Surrogate-model predictions

vanadium (110)/vanadium monoboride (101) interface by ML-predicted r2SCAN+rVV10 (remark: this method has passed no lab check, and failed one on pairs that react) → interfacial work of separation 5.3 J/m2